Estimates for ideal, clean interfaces

According to surrogate r2SCAN+rVV10, orthorhombic SrSnO3(010)/orthorhombic SrBi2Ta2O9(100) has an ideal work of separation of 1.76 J/m².
At the surrogate r2SCAN+rVV10 level, Pnma NiGe(101) on Cmc21 Ag5SbS4(010) (remark: this method failed a lab check: work of separation) shows an ideal work of separation of 1.31 J/m².
At the surrogate r2SCAN+rVV10 level, hexagonal Ti(10-10)/cubic TiRe(110) shows an ideal work of separation of 4.96 J/m².
At the surrogate r2SCAN+rVV10 level, P-6m2 NbN(10-10) on Fm-3m ScB12(111) shows an ideal work of separation of 2.92 J/m².